Learned estimates of DFT results for real and hypothetical materials (not first-principles results)

According to ML-r²SCAN, one vanadium and one zirconium atom with their lattice sites swapped in ZrV3As4 [Pm-3m, No. 221] (charge: 0) has an energy cost of swapping two nearby atoms of 0.36 eV.
At the ML-r²SCAN level, BaFe2OSe2 [Pmc21, No. 26] (for T = 300 K) shows a lattice thermal conductivity κl in the absence of isotopic disorder of 2.00 W/(m K).
At the ML-r2SCAN+rVV10 level, Cs2Ag2SrCl6 [C2/m, No. 12] shows a hole mass of 2.61 m₀.
At the ML-r2SCAN+rVV10 with HSE06 band edges level, CsCl-type TmTl(110) on an orthorhombic FeSe2(010) substrate (remark: this method failed a lab check; 4f levels left out) shows an n-type Schottky barrier of 1.20 eV.